Rough figures, taken from calculations and perturbed at random

[approximate HSE06] monoclinic HfO2, N substituting for O next to a Li_i interstitial (remark: some electrons of N_O–Li_i(-2) may be the host's own; some electrons of Li_i(-1) may be the host's own): binding energy (positive if they attract) (N_O(-1) + Li_i(-1) → N_O–Li_i(-2)) = -0.11 eV
[approximate r2SCAN] HfZrO4, Be_i^+2, ordered ferroelectric: migration barrier (along [1 0 0]) = 0.86 eV
[approximate HSE06] wurtzite AlN, complex of Ge at a site normally held by Al and Sc occupying one Al site at nearest-neighbour separation: binding energy of the neutral pair = 0.55 eV
[approximate HSE06] α-Al2O3, 1NN complex of the F-on-O substitution with the Zr_Al substitutional defect: binding energy of the pair in charge state -1 = 2.14 eV
[approximate HSE06] wurtzite GaN, vacancy on the Ga site: transition level above valence band (+1/0) = 0.4 eV